orthorhombic VTi₂Ni₃PdAs₄ (Pmm2, orthorhombic) was studied in ML-HSE06, where its predicted E_gap equals 0.00 eV.

Within ML-r²SCAN, Ca7Ag28Te2Pd14W (Pmm2) is found to have a Drude plasma frequency of 3.38 eV.

Within ML-r²SCAN, orthorhombic BaHfZn₂Ni (Imm2, orthorhombic) is found to have a K_0 of 59 GPa.

Within ML-r²SCAN, 77.3SiO₂·20.2Al₂O₃·2.5La₂O₃ glass (remark: a learned potential made the glass) is found to have a predicted gap with tail states of 4.43 eV.

Within ML-r2SCAN+rVV10, a Ti₃C₂Cl₂ contact to single-layer BiOBr is found to have a work of adhesion W_adh for rigid separation of 0.22 J m⁻².

the c-BN(110)–HfCo₂ interface was studied in ML-r²SCAN, where its γ_int equals 3.40 J m⁻².

A neutral Nd-site vacancy in hexagonal Nd₃CuSiS₇ (P6₃, hexagonal) (Nd-rich) was studied in ML-r2SCAN+rVV10, where its E_form equals 8.82 eV.

Ge solute in Cu at 900 K was studied in ML-r²SCAN, where its Gibbs energy of GB segregation equals -0.37 eV.

hexagonal Zn₅Pt₃ (P6₃/mcm, hexagonal) was studied in ML-r²SCAN, where its modulus of rigidity (G) equals 47.7 GPa.

Within ML-r²SCAN, orthorhombic NdNiGe (Pnma, orthorhombic) is found to have a Drude plasma frequency of 2.93 eV.

Within ML-r²SCAN, rhombohedral PdAs₂Te₂ (R3̄m, rhombohedral) is found to have a modulus of rigidity (G) of 18.7 GPa.

Si0.0625Ge0.9375/Si0.75Ge0.25 on Si0.25Ge0.75(001) was studied in ML-HSE06+SOC (remark: this method failed a lab check), where its conduction band offset (Si₀.₇₅Ge₀.₂₅ relative to Si₀.₀₆₂₅Ge₀.₉₃₇₅) equals -0.55 eV.

The (001) face of monoclinic AgNiPd₂O₆ (C2/m, monoclinic) was studied in ML-r²SCAN, where its VBM depth below vacuum equals 4.93 eV.

Al₁₆As₄Te₂₄Se₅₆ glass was studied in ML-r2SCAN+rVV10 (remark: a learned potential made the glass), where its energy of formation from the elements equals -0.26 eV per atom.

Within ML-r²SCAN, hexagonal Sc₂CuSi₃ (P6/mmm, hexagonal) is found to have a K_0 of 112 GPa.

CaMgS2 (Cc) was studied in ML-r²SCAN, where its ε_elec from r2SCAN equals 4.29.

Within ML-r2SCAN with HSE06 band edges, the Zn self-interstitial in tetragonal NaZnN (P4/nmm, tetragonal) (remark: further charges may be stable) is found to have a trap level E_t − E_v (1+/0) of 1.30 eV.

Within ML-r2SCAN+rVV10 with HSE06 band edges, Al(110) (Fm3̄m) on an InGaZnO₄(112̄0) (R3m) substrate (remark: this method failed a lab check) is found to have an n-type SBH of -0.19 eV.

Pd12Zn3Cu (R3m) was studied in ML-r²SCAN, where its Drude plasma frequency equals 4.85 eV.

66TiO₂·34MgO glass was studied in ML-r2SCAN with HSE06's shift (remark: a learned potential made the glass; this method failed a lab check), where its predicted Tauc-plot optical bandgap equals 4.20 eV.

Within ML-r²SCAN, ScNi4Rh (F-43m) is found to have a predicted E_gap of 0.00 eV.

tetragonal PuS₂ (P4/nmm, tetragonal) was studied in ML-PBEsol, where its intrinsic resistivity at 300 K equals 36.2 uOhm cm.

tetragonal Rb₃CdH₅ (I4/mcm, tetragonal) was studied in ML-r²SCAN, where its hole effective mass equals 1.23 m0.

The (101) face of orthorhombic YV₃CoO₁₀ (Cmcm, orthorhombic) was studied in an ML model of the study of adsorption in HSE06 (starting from r2SCAN's structures), where its hybrid-DFT (HSE06) adsorption energy for *H equals -0.42 eV.

Within an ML model of a dielectric-dependent hybrid+SOC, the BiAl₀.₇₅Sc₀.₂₅O₃/K₀.₅Na₀.₅TaO₃ interface on a (001) PbHf₀.₂₅Ti₀.₇₅O₃ substrate (remark: this method failed a lab check) is found to have a conduction band offset (K₀.₅Na₀.₅TaO₃ relative to BiAl₀.₇₅Sc₀.₂₅O₃) of 0.13 eV.

A Co-on-Nd substitution in tetragonal TlNdMo₂O₈ (P4/nnc, tetragonal) was studied in ML-r2SCAN with HSE06 band edges (remark: further charges may be stable; 4f levels left out), where its trap level E_t − E_v (0/1−) equals 1.71 eV.

Within ML-r2SCAN+U, MnBO(AsO4) (P-1) is found to have a ΔH_f of -1.98 eV per atom.

Within ML-r²SCAN, rhombohedral CsPa₃O₈ (R3̄m, rhombohedral) (at 300 K) is found to have a lattice thermal conductivity without isotope scattering of 4.4 W/(m·K).

Within ML-r2SCAN on a learned potential's paths, vacancy-mediated S self-diffusion in rhombohedral Cu₃Mn₄S₈ (R3m, rhombohedral) (path: the easiest) is found to have a migration energy of 0.86 eV.

Within ML-r²SCAN, a dilute solid solution of scandium in bcc Ta is found to have an enthalpy of dissolution of the solute from its elemental form of 0.85 eV.

Within ML-r²SCAN, tetragonal Ca₂AgSn₈ (P4/mmm, tetragonal) is found to have a ΔH_f of -0.19 eV per atom.

Within ML-r2SCAN+rVV10, a neutral N-site vacancy in triclinic MgW₃N₄ (P1̄, triclinic) (N-rich) is found to have an E_form of 2.64 eV.